Approximate values from a learned model for real and hypothetical materials:

ML-r²SCAN+rVV10 run on amorphous Si66Sr34 oxide (remark: a learned potential made the glass) finished: mean coordination of the cations = 4.93
ML-r2SCAN meta-GGA run on CaO6Ru2 in P-31m, #162 finished: electron mass (in the ab plane) = 3.1 m_e
ML-r2SCAN meta-GGA run on Rh2V3W in P4/mmm, #123 finished: reflectance (450 nm) = 58.7 %
ML-r²SCAN+rVV10 and r²SCAN run on HgBr2 in P63mc finished: mean longitudinal polar phonon = 13.4 meV